| compound | theory | remark | result |
|---|---|---|---|
| Ga0.5625Al0.4375As/Al0.875Ga0.125P0.6875Sb0.3125 heterojunction on GaAs(110) | ML-HSE06 + SOC | this method failed a lab check | CBM of Al0.875Ga0.125P0.6875Sb0.3125 relative to Al0.4375Ga0.5625As -0.38 eV |
| In0.8125Ga0.1875As0.1875P0.8125/Ga0.375Al0.625Sb heterojunction on AlAs0.4375Sb0.5625(110) | ML-HSE06 + SOC | this method failed a lab check | CBM of Al0.625Ga0.375Sb relative to In0.8125Ga0.1875As0.1875P0.8125 0.74 eV |